ML estimates:

According to ML-r²SCAN, Bi₂CuO₄ [I4cm] has a predicted Eg (with SOC) of 1.25 eV.
At the ML-r²SCAN level, Zr₂ScTaPd₁₂ [Pm] shows a R at λ = 550 nm of 59.0 %.
At the ML-r²SCAN level, WMnCo4Si2 [C2/c] shows an absorption cross section per unit volume of a small sphere in water from 700 to 1350 nm of 3.71 μm²/μm³.
According to ML-r2SCAN+rVV10, C₁₁H₄F₃OMo [P1̄] has a cohesive energy per atom of 5.68 eV atom⁻¹.
At the ML-r²SCAN level, LaNbGe2 [C2/m] shows a cohesive energy per atom of 5.25 eV atom⁻¹.
At the ML-r²SCAN level, Na₂CaH₄ [I4/mmm] shows a vibrational free energy F_vib at T = 50 K of 95.6 meV per atom.
At the ML-r2SCAN+U and HSE06 level, MnSiAsPO₇ [I4̄2d] shows a highest electromechanical coupling constant K² (thickness mode) of 0.31 %.
According to ML-r2SCAN+U, a NiZnMnF₆(101̄2) slab [P3̄1c] has an energy of occupied surface states above the valence band maximum of 0.255 eV.